Surrogate-model predictions for known or invented materials.

- HfAs2O7 in P212121, #19: ML-GW (G0W0@HSE06) estimated band gap E_g 7.89 eV
- NaNbF6 in R-3, #148, F vacancy diffusion, ion charge: -1, path: the easiest: ML-r2SCAN on a learned potential's paths migration energy barrier 0.36 eV
- Y2C2O7 (0 1 0) surface in Cmcm, #63: ML-r2SCAN+rVV10 specific surface energy 0.67 J/m^2
- YF3(001) with a Ca(001) overlayer: ML-r2SCAN+rVV10 (remark: this method failed a lab check) interfacial cleavage energy 0.90 J/m^2
- I4/mmm ZrH2(101) on F-43m InAs(100): ML-r2SCAN+rVV10 with HSE06 band edges (remark: this method failed a lab check) barrier height Φ_Bn -0.25 eV
- Bi23PtO37 in P1, #1: ML-r²SCAN E_form -1.22 eV per atom
- BaCr2O4 in P21/c, #14, neutral vacancy on the O sublattice (V_O), O-rich: ML-r2SCAN+U formation enthalpy 5.03 eV
- Hf2Cu3 (0 0 1) surface in I4/mmm, #139: ML-r²SCAN carbon adsorption energy calculated with the r²SCAN functional 1.14 eV